Task: estimate the ML-r2SCAN+rVV10 result for ZrO<sub>2</sub>-Ta<sub>2</sub>O<sub>5</sub>-SrO glass (molar ratio 83:6.4:10.6) (remark: a learned potential made the glass).
Answer: Young's modulus 123 GPa

Task: estimate the ML-r2SCAN result for SiO<sub>2</sub>-La<sub>2</sub>O<sub>3</sub>-Y<sub>2</sub>O<sub>3</sub>-TiO<sub>2</sub> glass (molar ratio 62.3:23.4:6.5:7.8) (remark: a learned potential made the glass).
Answer: predicted energy gap including band tails 3.83 eV

Task: estimate the ML-r2SCAN with HSE06 band edges result for W on In's site in BaLa2In2O7 (P42/mnm) (remark: further charges may be stable).
Answer: (+/0) thermodynamic transition level above the valence band edge 3.75 eV

Q: What does ML-r2SCAN+rVV10 with HSE06 band edges give for the AgLaOS(102) [P4/nmm]/SrSe(100) [Fm-3m] interface?
A: The VBM of AgLaOS relative to SrSe is 0.19 eV.

Q: What does ML-LDA give for the (10-17) surface of Sc2SbS (R-3m)?
A: The workfunction is 3.96 eV.

Q: What does ML-r2SCAN give for Ta<sub>2</sub>O<sub>5</sub>-TiO<sub>2</sub>-Nb<sub>2</sub>O<sub>5</sub>-HfO<sub>2</sub> glass (molar ratio 21:39.2:18.9:21) (remark: a learned potential made the glass)?
A: The dielectric constant κ (static) is 22.0.

Q: What does ML-r2SCAN+U and HSE06 give for rhombohedral GdTi14Ge16TaO48 (R3)?
A: The low-frequency dielectric constant is 21.8.

Task: estimate the ML-r2SCAN result for ZrVO3 (Pnma).
Answer: effective hole mass 10.8 m_0

Task: estimate the ML-r2SCAN result for Ca<sub>5</sub>Ni<sub>9</sub>(0001) surface (R3m, #160).
Answer: E<sub>surf</sub> 0.90 J/m^2

Q: What does ML-r2SCAN give for BTeH<sub>2</sub>C<sub>2</sub>O<sub>6</sub>(10-2) surface (P2<sub>1</sub>/c, #14)?
A: The valence band maximum below the vacuum level is 6.71 eV.

Task: estimate the ML-r2SCAN result for HfPd3 on AlGaN2(10-10).
Answer: specific interfacial energy 1.67 J/m^2

Task: estimate the ML-r2SCAN+rVV10 result for SiO<sub>2</sub>-B<sub>2</sub>O<sub>3</sub>-Li<sub>2</sub>O glass (molar ratio 71.8:25:3.2) (remark: a learned potential made the glass).
Answer: Young's modulus 46.0 GPa

Q: What does an ML model of the study of adsorption in HSE06+D4 (starting from r2SCAN's structures) give for AlNZr<sub>3</sub>(130) surface (Cmcm, #63)?
A: The E<sub>ads</sub>(H) from HSE06+D4 is -1.45 eV.

Q: What does an ML model of a dielectric-dependent hybrid+SOC give for β-Al0.25In0.25Ga1.5O3/β-Al0.5Ga1.5O3 on β-AlIn0.25Ga0.75O3(010) (remark: this method failed a lab check)?
A: The VBM of β-Al<sub>0.25</sub>In<sub>0.25</sub>Ga<sub>1.5</sub>O<sub>3</sub> relative to β-Al<sub>0.5</sub>Ga<sub>1.5</sub>O<sub>3</sub> is -0.05 eV.

Task: estimate the ML-r2SCAN+rVV10 result for amorphous Ta57Te34In9 oxide (remark: a learned potential made the glass).
Answer: Young's modulus 73 GPa

Task: estimate the ML-r2SCAN+rVV10 result for Sb<sub>56</sub>Se<sub>17</sub>Ge<sub>15</sub>Sn<sub>12</sub> glass (remark: a learned potential made the glass).
Answer: Young's modulus 35.2 GPa